Output of a DFT surrogate

When TlFe2NiCl8 in Cm is calculated with ML-r²SCAN+U+rVV10 shifted to the HSE06 gap, the photon energy at which the direct absorption coefficient reaches 1 μm⁻¹ is 1.75 eV.

We ran ML-r²SCAN+rVV10 shifted to the HSE06 gap on La6InGa2Ag3Te5S10 in Cmc21 and found that its photon energy at which the direct absorption coefficient reaches 1 μm⁻¹ is 2.03 eV.

We ran ML-r²SCAN shifted to the HSE06 gap on Ag₂ZnPbS₄ in No. 82 and found that its photon energy at which the direct absorption coefficient reaches 1 μm⁻¹ is 1.05 eV.

We ran ML-r²SCAN+rVV10 shifted to the HSE06 gap on C₁₁H₁₃FO₂W in No. 14 and found that its photon energy at which the direct absorption coefficient reaches 1 μm⁻¹ is 3.47 eV.

When CaYAuTe₃ in No. 62 is calculated with ML-r²SCAN+rVV10 shifted to the HSE06 gap, the photon energy at which the direct absorption coefficient reaches 1 μm⁻¹ is 1.44 eV.

We ran ML-r²SCAN shifted to the HSE06 gap on SrAgSF in No. 129 and found that its photon energy at which the direct absorption coefficient reaches 1 μm⁻¹ is 2.35 eV.

When CaCe₂AsN₅ in No. 2 is calculated with ML-r²SCAN shifted to the HSE06 gap, the photon energy at which the direct absorption coefficient reaches 1 μm⁻¹ is 2.22 eV.

We ran ML-r²SCAN shifted to the HSE06 gap on AgAl₅S₈ in No. 216 and found that its photon energy at which the direct absorption coefficient reaches 1 μm⁻¹ is 2.83 eV.

When Sr6YCo(BO3)6 in R-3 is calculated with ML-r²SCAN shifted to the HSE06 gap, the photon energy at which the direct absorption coefficient reaches 1 μm⁻¹ is 4.38 eV.

When K₄BaU₃O₁₂ in No. 229 is calculated with ML-r²SCAN shifted to the HSE06 gap, the photon energy at which the direct absorption coefficient reaches 1 μm⁻¹ is 4.24 eV.

When Sr₃Y₃MnAu₃Se₉S in No. 35 is calculated with ML-r²SCAN+rVV10 shifted to the HSE06 gap, the photon energy at which the direct absorption coefficient reaches 1 μm⁻¹ is 1.90 eV.

We ran ML-r²SCAN shifted to the HSE06 gap on ScPdSbO6 in P-31c and found that its photon energy at which the direct absorption coefficient reaches 1 μm⁻¹ is 3.60 eV.

We ran ML-r²SCAN shifted to the HSE06 gap on Sn₂O(SbO₄)₂ in No. 2 and found that its photon energy at which the direct absorption coefficient reaches 1 μm⁻¹ is 3.08 eV.

We ran ML-r²SCAN shifted to the HSE06 gap on Na₂Ti₃H₄F₂₄ in No. 145 and found that its photon energy at which the direct absorption coefficient reaches 1 μm⁻¹ is 6.16 eV.

When CaBiMnSnO₆ in No. 1 is calculated with ML-r²SCAN+U shifted to the HSE06 gap, the photon energy at which the direct absorption coefficient reaches 1 μm⁻¹ is 2.67 eV.

When Ca4CrFe2PbO10 in Pnma is calculated with ML-r²SCAN+U shifted to the HSE06 gap, the photon energy at which the direct absorption coefficient reaches 1 μm⁻¹ is 2.81 eV.

We ran ML-r²SCAN+rVV10 shifted to the HSE06 gap on Rb₂CaUSe₄ in No. 10 and found that its photon energy at which the direct absorption coefficient reaches 1 μm⁻¹ is 2.66 eV.

We ran ML-r²SCAN shifted to the HSE06 gap on Sr₃PbO₄ in No. 8 and found that its photon energy at which the direct absorption coefficient reaches 1 μm⁻¹ is 3.34 eV.

When YPS4 in I41/acd is calculated with ML-r²SCAN shifted to the HSE06 gap, the photon energy at which the direct absorption coefficient reaches 1 μm⁻¹ is 3.44 eV.

When LaCeH₂Br₄ in No. 187 is calculated with ML-r²SCAN+rVV10 shifted to the HSE06 gap, the photon energy at which the direct absorption coefficient reaches 1 μm⁻¹ is 4.16 eV.

When CsNaCdI₄ in No. 11 is calculated with ML-r²SCAN+rVV10 shifted to the HSE06 gap, the photon energy at which the direct absorption coefficient reaches 1 μm⁻¹ is 3.80 eV.

We ran ML-r²SCAN shifted to the HSE06 gap on MgPaSnMo2WO14 in Pm and found that its photon energy at which the direct absorption coefficient reaches 1 μm⁻¹ is 1.61 eV.

We ran ML-r²SCAN shifted to the HSE06 gap on Pb₂ZrO(BiO₄)₂ in No. 14 and found that its photon energy at which the direct absorption coefficient reaches 1 μm⁻¹ is 2.88 eV.

We ran ML-r²SCAN shifted to the HSE06 gap on Ba3Y2WO9 in C2/c and found that its photon energy at which the direct absorption coefficient reaches 1 μm⁻¹ is 4.39 eV.